{"compound": "SiNi2GeP4", "space_group": "I-4", "method": "ML-DFT (r2SCAN)", "stiffness matrix element C12 [GPa]": 85}
{"compound": "orthorhombic mercuric tungstate (HgWO4)", "space_group": "Pca21, No. 29", "method": "ML-r2SCAN+rVV10 and r2SCAN", "stiffness matrix element C12 [GPa]": 68}
{"compound": "tetragonal intermetallic Zr4VZn3", "space_group": "P4/mmm, No. 123", "method": "ML-DFT (r2SCAN)", "stiffness matrix element C12 [GPa]": 86}
{"compound": "tetragonal intermetallic Ti3NbRh2", "space_group": "P4/mmm, No. 123", "method": "ML-DFT (r2SCAN)", "stiffness matrix element C12 [GPa]": 166}
{"compound": "trigonal Ag1 Al1 O6 Te1", "space_group": "P-31c, No. 163", "method": "ML-DFT (r2SCAN)", "stiffness matrix element C12 [GPa]": 137}
{"compound": "orthorhombic intermetallic Mg5Rh6Ga", "space_group": "Immm, No. 71", "method": "ML-DFT (r2SCAN)", "stiffness matrix element C12 [GPa]": 97}
{"compound": "orthorhombic Li3Ca2NbN4 (lithium calcium niobium nitride)", "space_group": "Pnnm, No. 58", "method": "ML-DFT (r2SCAN)", "stiffness matrix element C12 [GPa]": 53}
{"compound": "tetragonal Be1 Na2 O4 Si1", "space_group": "I-4, No. 82", "method": "ML-r2SCAN+rVV10 and r2SCAN", "stiffness matrix element C12 [GPa]": 69}
{"compound": "cubic Ca6PdO8 (calcium palladium oxide)", "space_group": "Fm-3m, No. 225", "method": "ML-DFT (r2SCAN)", "stiffness matrix element C12 [GPa]": 63}
{"compound": "tetragonal Ga1 Si1", "space_group": "P4/mmm, No. 123", "method": "ML-DFT (r2SCAN)", "stiffness matrix element C12 [GPa]": 57}
{"compound": "tetragonal Mg4Au5Ge (magnesium gold germanide)", "space_group": "P4/mmm, No. 123", "method": "ML-DFT (r2SCAN)", "stiffness matrix element C12 [GPa]": 86}
{"compound": "Y5Co2In4", "space_group": "Pbam", "method": "ML-DFT (r2SCAN)", "stiffness matrix element C12 [GPa]": 42}
{"compound": "monoclinic Ca3Pd2P4 (calcium palladium phosphide)", "space_group": "C2/m, No. 12", "method": "ML-DFT (r2SCAN)", "stiffness matrix element C12 [GPa]": 51}
{"compound": "OsCu6Pt", "space_group": "P4/mmm", "method": "ML-DFT (r2SCAN)", "stiffness matrix element C12 [GPa]": 170}
{"compound": "Gd6GaCo6Pd", "space_group": "P-3", "method": "ML-DFT (r2SCAN)", "stiffness matrix element C12 [GPa]": 61}
{"compound": "hexagonal Ti2AlN (titanium aluminum nitride)", "space_group": "P63/mmc, No. 194", "method": "ML-DFT (r2SCAN)", "stiffness matrix element C12 [GPa]": 75}
{"compound": "cubic La1 Pd8 Pt12 Rh3 Sn1", "space_group": "F-43m, No. 216", "method": "ML-r2SCAN+rVV10", "stiffness matrix element C12 [GPa]": 186}
{"compound": "rhombohedral Mg3Sc2S2 (magnesium scandium sulfide)", "space_group": "R-3m, No. 166", "method": "ML-DFT (r2SCAN)", "stiffness matrix element C12 [GPa]": 42}
{"compound": "hexagonal Mo1 Re1 S2 Te2", "space_group": "P-6m2, No. 187", "method": "ML-r2SCAN+rVV10", "stiffness matrix element C12 [GPa]": 47}
{"compound": "VGa", "space_group": "P4/mmm", "method": "ML-DFT (r2SCAN)", "stiffness matrix element C12 [GPa]": 70}
{"compound": "orthorhombic B1 Ca3 Sb3", "space_group": "Cmcm, No. 63", "method": "ML-DFT (r2SCAN)", "stiffness matrix element C12 [GPa]": 24}
{"compound": "hexagonal intermetallic TiAu2", "space_group": "P6222, No. 180", "method": "ML-DFT (r2SCAN)", "stiffness matrix element C12 [GPa]": 133}
{"compound": "monoclinic zinc selenogallate (ZnGa2Se4)", "space_group": "C2/c, No. 15", "method": "ML-DFT (r2SCAN)", "stiffness matrix element C12 [GPa]": 27}
{"compound": "ScBi3S6", "space_group": "Pmc21", "method": "ML-r2SCAN+rVV10", "stiffness matrix element C12 [GPa]": 31}